Estimates, from a fitted model

ML-estimated thermal conductivity [W/(m K)]:
KY(SO4)2, 2.5
Cd0.73Sr0.27F2, 1.7
GaCuGeO, 15
K3InS3, 1.2
TbBSe3, 1.5
K7In2Cl13, 1.0
Zn0.99Mn0.01S, 16
NaCuSb, 14
HoAsPd, 2.2
Yb0.4Y1.6Ge2O7, 3.7
CaH4SeO6, 1.4
Na2TiO3, 2.9
TlSbP2S6, 0.8
KAg3S2, 0.47
GdSbSe2O, 1.5
KTbO2, 4.7
Gd2Mn2O7, 4.2
Cu3NbS3.7Se0.3, 3.2
CaNaAs, 2.6
CuSbS1.97N0.03, 1.3
TaSe1.31S0.69, 7.8
InSbPd, 24
K3Mg3Sb13Te24, 0.57
Ti0.3V0.7S, 5.1